BeSnP2 [I-42d], 300 K by ML-r²SCAN => heat-capacity-weighted anharmonic linewidth-to-frequency ratio in percent 0.3
LaGdO3 [Pnma] by ML-r²SCAN => largest ωLO among the polar modes 586 cm-1
Hf4Pd7As6 [Im-3m] by ML-r²SCAN => DOS(EF) 0.38 per eV per atom
Bi(SeO3)Cl [P212121] by ML-r²SCAN => predicted dE_g/d ln V 0.9 eV
Mo2Hf9 [P-3m1] by ML-r²SCAN => vl 3.9 km/s
Rb2Gd2Te3S [P3m1], nitrogen at the tellurium position, under the most favorable growth conditions for the defect by ML-r2SCAN with HSE06 band edges (remark: further charges may be stable) => energy of formation for net charge 0 with the electron chemical potential at the VBM 2.1 eV
P21/m TiS3(001) on Pnnm OsSb2(110) by ML-r2SCAN+rVV10 with HSE06 band edges => ΔEc (TiS3 relative to OsSb2) 0.2 eV
Cs2Rb2BeInP7 [P2/c] by ML-r2SCAN + SOC => conduction-band spin-splitting coefficient α 0.000 eV Å
Tl3Zn2In4Br2Cl13 [R-3c], 300 K by ML-r2SCAN+rVV10 => κL,c 0.35 W m-1 K-1
CdO2 [P63mc], at 300 K by ML-r2SCAN+U+rVV10 => percentage contribution of tunneling to thermal conductivity 2
K2V3O8 fresnoite by ML-HSE06, on the structure from r2SCAN+U, of the electrons alone, at long wavelengths => index of refraction 1.8
Gd2Mo3O12 [C2/c] by ML-r²SCAN => electron m* (∥ c) 3 m0